Estimated by a model fitted to DFT

| crystal | functional | remark | W_sep [J/m²] |
|---|---|---|---|
| tetragonal Zr2Ni (101) deposited on CrB-type TaB (001) | ML-r2SCAN+rVV10 | - | 4.77 |
| monoclinic Lu2WO6 (001) deposited on cubic SrTiO3 (100) | ML-r2SCAN+rVV10 | - | 1.82 |
| cubic Ba2MgWO6 (100) deposited on cubic Co3O4 (100) | ML-r2SCAN+rVV10 | - | 2.48 |
| Y (0001) on a ZrSi (210) substrate | ML-r2SCAN+rVV10 | this method has passed no lab check, and failed one on pairs that react | 2.5 |